Machine-learning estimates, not calculations

alpha-Al2O3 (space group R-3c), Br_O substitutional defect as a nearest neighbour of one Mg atom in place of a host Al atom by ML-HSE06 => energy lowering upon pairing, Br_O(+1) + Mg_Al(-1) → Br_O–Mg_Al(0) 0.72 eV
monoclinic HfO2, Cu interstitial directly beside Re on the Hf sublattice by ML-predicted HSE06 => charge-conserving binding energy for Re_Hf(+2) + Cu_i(+2) → Re_Hf–Cu_i(+4) -0.58 eV
SiC (space group F-43m), Au hopping via vacancies, 3C, on Si's site, paired with a vacancy of Si, charge +1 by ML-estimated r2SCAN => diffusion barrier 4.49 eV
wurtzite GaN (space group P63mc), O on N's site next to interstitial C by ML-estimated HSE06 => neutral binding energy 1.45 eV
monoclinic ZrO2, nearest-neighbour configuration of one B atom in place of a host Zr atom and Ba on the Zr sublattice by ML-predicted HSE06 (remark: shallow levels aren't counted) => position of the -1/-3 level above the VBM 2.25 eV
silicon, complex of a single Te atom replacing Si and Ag substituting for Si at nearest-neighbour separation by surrogate HSE06 => binding energy for Ag_Si(0) + Te_Si(+2) → Ag_Si–Te_Si(+2) 0.98 eV
α-quartz SiO2, Zn(i)(+1) by ML-r2SCAN => energy barrier for diffusion (excluding formation) 0.12 eV